Predictions of a model fitted to DFT:

Calculations on Co4Mg6B2TeO16 in #36 with ML-DFT (r2SCAN) yield a hole effective mass of 18.5 m0.
With ML-DFT (r2SCAN), we obtain for Li2BeCl4 in I-4 a hole effective mass of 4.0 m0.
Calculations on C3H5Cl3MnN2 in #9 with ML-r2SCAN+rVV10 yield a hole effective mass of 18.4 m0.
Calculations on TiZrBa2N4 in #99 with ML-DFT (r2SCAN) yield a hole effective mass of 0.79 m0.
Calculations on TiTl3RuI3F6 in P-1 with ML-r2SCAN+rVV10 yield a hole effective mass of 3.7 m0.
With ML-DFT (r2SCAN), we obtain for MgRb3H5 in #140 a hole effective mass of 1.22 m0.
With ML-r2SCAN+rVV10, we obtain for KSrAs in Pnma a hole effective mass of 2.83 m0.
Calculations on K2RbSeF in #33 with ML-DFT (r2SCAN) yield a hole effective mass of 2.70 m0.
With ML-HSE06 with spin-orbit coupling where it matters, averaged at 300 K, over all directions, we obtain for Ca2Sr2Li2Ge2Te4Se3 in #1 a HSE06 mean hole effective mass m_h* of 0.63 m0.
Calculations on InZn3AsTe3 in #4 with ML-r2SCAN+rVV10 yield a hole effective mass of 0.48 m0.
With ML-r2SCAN+rVV10, we obtain for C14H10Br2CoO4Pt4 in #2 a hole effective mass of 8.8 m0.
With ML-DFT (r2SCAN), we obtain for Ti2Cu3AuS6 in Cc a hole effective mass of 1.38 m0.
With ML-DFT (r2SCAN), we obtain for Ca2Bi3As3O14 in #166 a hole effective mass of 2.18 m0.
Calculations on ZnHF3 in #229 with ML-DFT (r2SCAN) yield a hole effective mass of 2.17 m0.
Calculations on Ag2K3CsSb2 in #6 with ML-r2SCAN+rVV10 yield a hole effective mass of 2.78 m0.
Calculations on FrAlS2 in C2/c with ML-r2SCAN+rVV10 yield a hole effective mass of 2.48 m0.
Calculations on C10H12N2 in #9 with ML-r2SCAN+rVV10 yield a hole effective mass of 5.8 m0.
Calculations on MnCdO2 in #166 with ML-r2SCAN+U yield a hole effective mass of 1.42 m0.
Calculations on Ca2NF in #141 with ML-DFT (r2SCAN) yield a hole effective mass of 1.52 m0.
With ML-r2SCAN+U, we obtain for RhBaV2O6 in #12 a hole effective mass of 4.3 m0.
Calculations on C28H14F10N4 in #2 with ML-r2SCAN+rVV10 yield a hole effective mass of 7.1 m0.
Calculations on Ba2CaSe3 in P-3m1 with ML-r2SCAN+rVV10 yield a hole effective mass of 0.85 m0.
Calculations on AlNa2RbO4 in #121 with ML-r2SCAN+U yield a hole effective mass of 5.5 m0.
Calculations on SrBi2Te4 in Cc with ML-DFT (r2SCAN) yield a hole effective mass of 0.70 m0.